Crystal & Theory & Remark & Electron barrier [eV] \\
\hline
amorphous Al₀.₇Sn₀.₃O₁.₃₅/ML WSe₂ insulator-semiconductor interface & ML-r²SCAN with hybrid band edges & a learned potential made the glass; this method failed a lab check & -0.21 \\
amorphous Tm₀.₉Lu₀.₁O₁.₅/GaN insulator-semiconductor interface & ML-r²SCAN with hybrid band edges & a learned potential made the glass; this method failed a lab check; 4f levels left out & 1.35 \\
amorphous Al2Ca2O5 on GaP & ML-r²SCAN with hybrid band edges & a learned potential made the glass; this method failed a lab check & 1.48 \\
amorphous Al₀.₈Y₀.₂O₁.₅/SiGe₃ insulator-semiconductor interface & ML-r²SCAN with hybrid band edges & a learned potential made the glass; this method failed a lab check & 2.44 \\
amorphous Si₀.₅P₀.₅O₁.₂₇N₀.₃₂/4H-SiC insulator-semiconductor interface & ML-r²SCAN with hybrid band edges & a learned potential made the glass; this method failed a lab check & 3.68 \\
amorphous Al₀.₇Ga₀.₃O₁.₀₉N₀.₂₇/InGaAs₂ insulator-semiconductor interface & ML-r²SCAN with hybrid band edges & a learned potential made the glass; this method failed a lab check & 1.93 \\
amorphous Hf₀.₆Sc₀.₄O₁.₈/4H-SiC insulator-semiconductor interface & ML-r²SCAN with hybrid band edges & a learned potential made the glass; this method failed a lab check & 0.77 \\
amorphous B₀.₆Be₀.₄O₁.₈N₀.₂/Si insulator-semiconductor interface & ML-r²SCAN with hybrid band edges & a learned potential made the glass; this method failed a lab check & 2.49 \\